Surrogate-model predictions

{"formula": "zinc-blende ZnTe", "case": "C substituting Te and migrating via a Te vacancy in charge state 0", "xc": "ML-estimated r2SCAN", "migration energy [eV]": 1.86}
{"formula": "WSe2", "sg": "P63/mmc", "case": "Hf interstitial, q = +4, bulk 2H", "xc": "ML-estimated HSE06", "migration barrier [eV]": 1.59}